{"formula": "Pr8Si3C9N24", "sg": "C2/m", "xc": "ML-r2SCAN+rVV10", "hole effective mass mh* [m0]": 2.44}
{"formula": "Hf2GeO6", "sg": "P-1", "xc": "ML-r2SCAN", "hole effective mass mh* [m0]": 3.4}
{"formula": "Th2V3Ga3S7", "sg": "P42/m", "xc": "ML-r2SCAN", "hole effective mass mh* [m0]": 2.35}
{"formula": "Ga12Ag4Te8As7P", "sg": "P-4m2", "xc": "ML-r2SCAN+rVV10, without spin-orbit coupling, averaged at 300 K, over all directions", "avg. mh* [m0]": 0.46}
{"formula": "C8H7NO3", "sg": "P1", "xc": "ML-r2SCAN+rVV10", "hole effective mass mh* [m0]": 6.7}
{"formula": "NaSnO(PO4)", "sg": "C2/c", "xc": "ML-r2SCAN", "hole effective mass mh* [m0]": 3.5}
{"formula": "RbLiBaCl4", "sg": "P21/m", "xc": "ML-r2SCAN+rVV10", "hole effective mass mh* [m0]": 1.95}
{"formula": "Rb3ZrTl3Au3O11", "sg": "P21/c", "xc": "ML-r2SCAN", "hole effective mass mh* [m0]": 1.91}
{"formula": "Lu2CuTcIO7", "sg": "P-1", "xc": "ML-r2SCAN", "hole effective mass mh* [m0]": 2.63}
{"formula": "CdRe2O8", "sg": "P-3m1", "xc": "ML-r2SCAN+rVV10", "hole effective mass mh* [m0]": 4.2}
{"formula": "SrPdF5", "sg": "C2/c", "xc": "ML-r2SCAN", "hole effective mass mh* [m0]": 0.86}
{"formula": "KNTe", "sg": "Pbca", "xc": "an ML model of a calculation of effective masses (r2SCAN on HSE06+D3's structure, without spin-orbit coupling)", "avg. mh* [m0]": 1.02}
{"formula": "Mg4MnTiO8", "sg": "P2/m", "xc": "ML-r2SCAN+U", "hole effective mass mh* [m0]": 4.0}
{"formula": "Sc4VGe4IrO16", "sg": "P4/m", "xc": "ML-r2SCAN+U", "hole effective mass mh* [m0]": 11.2}
{"formula": "LiBeAsS3", "sg": "Cc", "xc": "ML-r2SCAN", "hole effective mass mh* [m0]": 1.14}
{"formula": "LiTa2NbAl2SnO12", "sg": "R3m", "xc": "ML-r2SCAN", "hole effective mass mh* [m0]": 3.8}